Estimated by a model fitted to DFT

cubic GaN(110) on top of Si₂N₂O(010) by ML-predicted r2SCAN+rVV10 → work of separation per unit area 1.7 J m⁻²
F-43m InP(110) on I-42m Cu2CdSiTe4(001) by ML-predicted r2SCAN+rVV10 → work of separation per unit area 0.6 J m⁻²
ZnGa₂O₄(100) on top of Cu₂ZnGeTe₄(001) by ML-predicted r2SCAN+rVV10 → work of separation per unit area 0.9 J m⁻²
LaPb₃(111) on top of LiCl(100) by ML-predicted r2SCAN+rVV10 (remark: this method failed a lab check: work of separation) → work of separation per unit area 0.4 J m⁻²
MoP(10-10) on top of CuSe₂(101) by ML-predicted r2SCAN+rVV10 → work of separation per unit area 1.1 J m⁻²
Pd(100) on top of ScRh₃(111) by ML-predicted r2SCAN+rVV10 → work of separation per unit area 4 J m⁻²
P42/mnm Ti2N(111) on Fm-3m Ag(110) by ML-predicted r2SCAN+rVV10 → work of separation per unit area 2.5 J m⁻²
La(001)–KBr(001) interface by ML-predicted r2SCAN+rVV10 (remark: this method failed a lab check: a work of adhesion's change between two substrates) → interface separation energy 0.4 J m⁻²
Co₂Si(101) on top of RbAgO(110) by ML-predicted r2SCAN+rVV10 (remark: this method failed a lab check: work of separation) → work of separation per unit area 0.9 J m⁻²
Co₂MnGe(110) on top of BaSnO₃(100) by ML-predicted r2SCAN+rVV10 (remark: this method failed a lab check: work of separation) → work of separation per unit area 2.2 J m⁻²
AlAs(100) on top of PrOBr(001) by ML-predicted r2SCAN+rVV10 → work of separation per unit area 0.6 J m⁻²
P-3m1 Zr5Te6(11-20) on Fm-3m Ag(110) by ML-predicted r2SCAN+rVV10 → work of separation per unit area 1.4 J m⁻²
SrCl₂(110) on top of Lu₂Ti₂O₇(100) by ML-predicted r2SCAN+rVV10 → work of separation per unit area 0.9 J m⁻²
V₆C₅(0001) on top of Yb(111) by ML-predicted r2SCAN+rVV10 → work of separation per unit area 3.1 J m⁻²
GaSb(100) on top of Ba₂In₂O₅(100) by ML-predicted r2SCAN+rVV10 → work of separation per unit area 2.9 J m⁻²
TiB₂(0001) on top of Ba₃SnO(110) by ML-predicted r2SCAN+rVV10 → work of separation per unit area 1.6 J m⁻²